tetragonal ZnIn2SiAs4 (space group I-42m), In vacancy (V_In), in the growth that favours it most by ML-r2SCAN with HSE06 band edges (remark: further charges may be stable) => formation energy with Fermi level in mid gap 2.42 eV
GaSi2 (space group P-1), (001) surface by ML-DFT-r2SCAN => surface energy 0.76 J/m2